Estimated by a model fitted to DFT

Compound; Functional; Remark; Work of separation [J/m²]
face-centered cubic Ag(110)/tetragonal BaWO4(101); ML-predicted r2SCAN+rVV10; this method failed a lab check: work of separation; 0.5
cubic ErSb(100)/orthorhombic ZrGe2(010); ML-predicted r2SCAN+rVV10; -; 1.69
Ca(111) on IrO2(110) (rutile structure); ML-predicted r2SCAN+rVV10; this method has passed no lab check, and failed one on pairs that react; 4.51
F-43m GaSb(110) on P42/nmc HfO2(001); ML-predicted r2SCAN+rVV10; -; 0.28
Pnma Sr3SiO(010) on Fm-3m NaF(100); ML-predicted r2SCAN+rVV10; -; 0.5
trigonal Ta2C(0001)/bcc Cr(111); ML-predicted r2SCAN+rVV10; -; 3.93
orthorhombic YSi(001)/fcc Rh(111); ML-predicted r2SCAN+rVV10; -; 3.75
Al(111) on top of Ga2O3(11−20) (corundum type); ML-predicted r2SCAN+rVV10; this method failed a lab check: a work of adhesion's change between two substrates; 1.83
cubic Fe(110)/rhombohedral NaInSe2(11-20); ML-predicted r2SCAN+rVV10; this method failed a lab check: work of separation; 1.88
hexagonal SrPd5(0001)/tetragonal CoPt(100); ML-predicted r2SCAN+rVV10; -; 3.78
hexagonal LaCu2(10-10)/α-Ta(100); ML-predicted r2SCAN+rVV10; -; 3.87
rhombohedral LiPb(01-12)/tetragonal Mo5Si3(110); ML-predicted r2SCAN+rVV10; -; 2.03